Machine-learning estimates for real and hypothetical materials (not simulated directly)

Calculations on gadolinium titanium molybdenum oxide (GdTiMo$_{2}$O$_{7}$) (space group P2$_{1}$/c) with ML-r²SCAN+U yield a minimum lattice thermal conductivity κ$_{min}$ of 1.50 W/mK.
With ML-r2SCAN meta-GGA, we obtain for samarium thallium silicide (Sm$_{5}$TlSi$_{2}$) (space group I4/mcm) (remark: probably metallic, and in good metals electrons carry most of the heat) a minimum lattice thermal conductivity κ$_{min}$ of 0.481 W/mK.
Calculations on CuAgAsGa (space group F-43m) with ML-r2SCAN meta-GGA (remark: probably metallic, and in good metals electrons carry most of the heat) yield a minimum lattice thermal conductivity κ$_{min}$ of 0.528 W/mK.
With ML-r2SCAN meta-GGA, we obtain for Ba2Ni2Ge (space group Immm) (remark: probably metallic, and in good metals electrons carry most of the heat) a minimum lattice thermal conductivity κ$_{min}$ of 0.411 W/mK.
With ML-r2SCAN meta-GGA, we obtain for yttrium scandium gold carbide (Y$_{2}$ScAuC) (space group P4/mmm) (remark: probably metallic, and in good metals electrons carry most of the heat) a minimum lattice thermal conductivity κ$_{min}$ of 0.785 W/mK.
Calculations on barium indium silicide (Ba$_{4}$InSi) (space group C2/c) with ML-r2SCAN meta-GGA (remark: probably metallic, and in good metals electrons carry most of the heat) yield a minimum lattice thermal conductivity κ$_{min}$ of 0.238 W/mK.
With ML-r2SCAN meta-GGA, we obtain for WRh2Cu (space group P4/mmm) (remark: probably metallic, and in good metals electrons carry most of the heat) a minimum lattice thermal conductivity κ$_{min}$ of 1.06 W/mK.
With ML-r2SCAN meta-GGA, we obtain for francium bismuth fluoride (Fr$_{2}$BiF$_{5}$) (space group Pnma) a minimum lattice thermal conductivity κ$_{min}$ of 0.355 W/mK.